According to ML-r2SCAN+rVV10, Rb5ZnGeBr3 in P-62m has a mean lattice thermal conductivity with one isotope of each element at 300 K by the Boltzmann equation in r2SCAN of 0.46 W/(m K).
At the ML-DFT (r2SCAN) level, a VZn₃/zinc oxide (0001) Schottky junction shows an interface energy of 0.94 J/m².
At the ML-DFT (r2SCAN) level, amorphous Cu53Zr31Au5Si11 (remark: a learned potential made the glass) shows a density of 7.97 g/cm³.
According to ML-r2SCAN+rVV10, the (2 0 1) surface of dipotassium carbonate (K₂CO₃) in C2/m, no. 12 (from the bulk band edges) has an ionization energy of 4.16 eV.
At the ML model of the study of a defect (r2SCAN+rVV10, against HSE06's band edges) level, an interstitial hydrogen atom in Th₂O₂TeS in P4/nmm, no. 129 (remark: further charges may be stable) shows a defect's formation energy in mid-gap, under the growth that favours it of 1.58 eV.
At the ML-r2SCAN+rVV10 level, the (0001) surface of Zn₅P₃ in P6₃/mcm, no. 193 shows a work function of 4.26 eV.
According to ML-hybrid DFT (HSE06), CrNi2P4 in C2/m has a predicted band gap of 0.00 eV.
At the ML model of a learned potential level, amorphous As68Sc32 oxynitride with 40% N shows a density of 4.17 g/cm³.
At the ML-r2SCAN+rVV10 with HSE06 band edges level, I4/mmm In(110) on P-3m1 HfS2(0001) (remark: this method failed a lab check) shows an electron barrier of 0.26 eV.
At the ML-hybrid DFT (HSE06) level, the (0 1 0) surface of aluminum antimonate (AlSbO₄) in Cmmm, no. 65 (from the bulk band edges) shows an ionization energy of 9.05 eV.
According to ML-r2SCAN+U, Dy₂MgHfO₆ in P2₁/c, no. 14 (remark: without LO-TO splitting) has a top optical phonon of 692 cm-1.
At the ML-r2SCAN+rVV10 with HSE06 band edges level, a R-3m RbErS₂ (0001)/I4/mmm Ba₂ZnN₂ (001) heterostructure, fit 2 (remark: 4f levels left out) shows a valence offset (film less substrate) of -0.82 eV.
At the ML-r2SCAN+rVV10 with HSE06 band edges level, P6₃/mmc Nb₂AlC (0001) deposited on I-42d silica (101) (remark: this method failed a lab check) shows an electron barrier of 2.61 eV.
At the ML-PBEsol+U level, DyVO₃ in P2₁/c, no. 14 (remark: without LO-TO splitting) shows a top optical phonon of 669 cm-1.
According to ML-DFT (r2SCAN), the (1 1 0) surface of CdGaSbO₅ in C2/c, no. 15 has a surface energy of 1.17 J/m2.
At the ML-r2SCAN+rVV10 level, Na₂SmYCd₂S₃O₃ in P2₁/c, no. 14 (evaluated at temperature T = 300 K) shows an isotopically pure lattice thermal conductivity of 2.06 W/(m K).